Estimates, from a fitted model

Columns: ML-estimated band gap [eV]; ML-estimated formation enthalpy [eV per atom]; ML-estimated total thermal conductivity [W/mK]; ML-estimated highest optical mode frequency [cm⁻¹]
Ho<sub>0.34</sub>Tb<sub>0.66</sub>N, 1.47 -1.88 6.3 446
MgK<sub>2</sub>S<sub>6</sub>P<sub>2</sub>, 3.56 -1.07 1.4 598
Zn<sub>3</sub>Rb<sub>2</sub>O<sub>4</sub>, 3.39 -1.68 2.8 610
BaH4C4N6, 4.17 -0.16 2.0 3388
Ca<sub>2</sub>BaO<sub>3</sub>, 5.50 -3.14 4.1 405
Nd<sub>1.97</sub>Eu<sub>0.03</sub>HfS<sub>5</sub>, 1.59 -2.17 1.3 363
Cd0.98Zn0.02Ag4Ge2S7 (Cc), 1.99 -0.38 0.34 418
BiSCl<sub>0.94</sub>I<sub>0.06</sub>, 1.85 -0.68 0.8 311
Gd<sub>2</sub>CuBiSe<sub>0.05</sub>S<sub>4.95</sub>, 1.41 -1.43 0.77 334
SrGeBi<sub>2</sub>S<sub>6</sub>, 1.70 -0.79 0.59 383
GdYb<sub>0.95</sub>Er<sub>0.05</sub>O<sub>3</sub>, 4.21 -3.78 3.3 629
Mg<sub>0.4</sub>Mn<sub>0.6</sub>SiN<sub>2</sub>, 3.69 -1.19 10 964
AlKSe<sub>2</sub>, 3.54 -1.35 1.6 406
Cs<sub>2</sub>Sn<sub>0.97</sub>In<sub>0.06</sub>I<sub>5.94</sub> (Fm-3m), 1.22 -1.06 0.41 171
CaDy<sub>2</sub>O<sub>4</sub>, 5.37 -3.71 2.1 630
NbBaS<sub>2</sub>N, 1.19 -1.58 1.4 709
AgScTe<sub>2</sub>, 0.79 -0.92 1.0 212
LaFe3Gd4O12, 2.34 -3.04 3.1 673
Cu<sub>2.95</sub>Nb<sub>0.5</sub>Bi<sub>0.5</sub>Se<sub>4</sub>, 1.14 -0.41 1.4 281
Zn<sub>0.91</sub>Sb<sub>0.09</sub>O, 3.23 -1.75 6.6 617
Al0.04Ga0.96As, 1.47 -0.42 18 327
SrZnGeS4, 3.44 -1.22 1.5 438
Si0.2Ge0.8C, 2.70 0.08 130 892
Li2As1.94Sb0.06SeS3, 1.55 -0.68 1.2 421